A fitted model's guesses (not simulated directly)

crystal	space group	method	result
BaInBi4	#216	ML-r2SCAN, quasi-harmonic to first order	mean linear thermal expansion coefficient at 300 K from r2SCAN 22.6 ppm/K
(103)-oriented IrCu2Ti7 surface	#128	ML-r2SCAN meta-GGA	electron work function 3.84 eV